Properties predicted by machine learning (not first-principles results).

| formula | symmetry | functional | conduction-band effective mass [mₑ] |
|---|---|---|---|
| tetragonal Ag5 F8 In1 | I-4, tetragonal | ML-DFT-r2SCAN | 0.5 |
| monoclinic Cs1 O1 P1 S2 | Cc, monoclinic | ML-DFT-r2SCAN | 1.1 |